According to ML-r2SCAN+U, Sr2CeFe2GaO7 (space group R3) has an estimated direct band gap of 1.2 eV.
At the ML-r2SCAN+rVV10 level, C4H14CuN2O10P2 (space group P21) shows an estimated direct band gap of 1.6 eV.
At the ML-r2SCAN+U level, monoclinic VMg2Ca3O9 (space group P2/c, No. 13) shows an estimated direct band gap of 0.7 eV.
According to ML-DFT-HSE06, monoclinic W2AlAgO8 (space group C2/c, No. 15) has an estimated direct band gap of 4.2 eV.
At the ML-DFT-HSE06 level, trigonal SnB6Se8 (space group P-3m1, No. 164) shows an estimated direct band gap of 2.0 eV.
According to ML-DFT-HSE06, hexagonal W2Mg3SrO10 (space group P-6m2, No. 187) has an estimated direct band gap of 4.3 eV.
At the ML-DFT-HSE06 level, trigonal Rb3BiP2O8 (space group P-3m1, No. 164) shows an estimated direct band gap of 5.2 eV.
At the ML-DFT-r2SCAN level, tetragonal Fe4Al6Hf5O25 (space group I4/mcm, No. 140) shows an estimated direct band gap of 1.8 eV.
According to ML-DFT-HSE06, monoclinic ordered K0.5Li0.5AlTe2 (space group C2/c, No. 15) has an estimated direct band gap of 2.8 eV.
At the ML-r2SCAN+rVV10 level, triclinic CuPtO5Te (space group P-1, No. 2) shows an estimated direct band gap of 0.6 eV.
At the ML-r2SCAN+rVV10 level, TlLaS2 (space group R-3m) shows an estimated direct band gap of 2.6 eV.
At the ML-DFT-HSE06 level, rhombohedral LaICl (space group R3m, No. 160) shows an estimated direct band gap of 1.5 eV.
According to ML-DFT-HSE06, tetragonal Pb2FrCl5 (space group I4/mcm, No. 140) has an estimated direct band gap of 4.7 eV.
According to ML-r2SCAN+U, monoclinic Cr7Ba8O22 (space group C2/m, No. 12) has an estimated direct band gap of 0.8 eV.
At the ML-DFT-r2SCAN level, tetragonal AuBiOSe (space group P4_222, No. 93) shows an estimated direct band gap of 1.2 eV.
According to ML-r2SCAN+U, rhombohedral ordered NiSn0.875Ge0.125B2O6 (space group R-3, No. 148) has an estimated direct band gap of 4.1 eV.
According to ML-DFT-HSE06, La2Cr3GeO14 (space group P-1) has an estimated direct band gap of 3.9 eV.
According to ML-DFT-HSE06, IF (space group Cmc21) has an estimated direct band gap of 2.7 eV.
According to ML-DFT-HSE06, monoclinic Re2FeSr4O12 (space group C2/m, No. 12) has an estimated direct band gap of 1.0 eV.
At the ML-DFT-HSE06 level, monoclinic ZrNaKS3 (space group C2/c, No. 15) shows an estimated direct band gap of 3.0 eV.
At the ML-r2SCAN+rVV10 level, K2Zn3Te4 (space group Pmmm) shows an estimated direct band gap of 1.9 eV.
At the ML-DFT-HSE06 level, monoclinic ScBi2Cs3S6 (space group C2/m, No. 12) shows an estimated direct band gap of 2.8 eV.
According to ML-DFT-r2SCAN, rhombohedral ReSr6O12 (space group R-3, No. 148) has an estimated direct band gap of 0.3 eV.
At the ML-HSE06+D3 level, monoclinic PbF2 (space group Cc, No. 9) shows an estimated direct band gap of 5.6 eV.